Compound, Theory, Dens. [g/cm^3]
glassy silicon aluminum strontium oxynitride (Si₀.₅₇Al₀.₂₂Sr₀.₂₁O₁.₄₈₆N₀.₁₂₉), an ML model of a learned potential, 2.94